Predictions of a model fitted to DFT for possibly hypothetical materials (not calculations)

ML-r2SCAN with HSE06 band edges run on Au3SnP7 [P21/m], interstitial H (remark: further charges may be stable) finished: acceptor level (0/−) above Ev = 0.43 eV
ML-r2SCAN with HSE06 band edges run on RhSbP [P21/c], O_P center (remark: further charges may be stable) finished: acceptor level (0/−) above Ev = 0.36 eV
ML-r2SCAN with HSE06 band edges run on ZnSe [F-43m], C_Se center (remark: further charges may be stable) finished: acceptor level (0/−) above Ev = 0.60 eV
ML-DD-RSH-CAM run on Cu2ZnGeTe3S [P1], V_Cu center (remark: further charges may be stable) finished: acceptor level (0/−) above Ev = 0.00 eV